FeCoP2 in Pmn2_1 by ML-DFT-r2SCAN => ρ_calc 6.49 g/cm^3
Sc7AuAs8S24 in P1 by ML-r²SCAN+rVV10 => ρ_calc 3.54 g/cm^3
Nb4ZnB in P4/mcc by ML-DFT-r2SCAN => ρ_calc 8.15 g/cm^3
Sr4NiZn in P21/m by ML-DFT-r2SCAN => ρ_calc 3.44 g/cm^3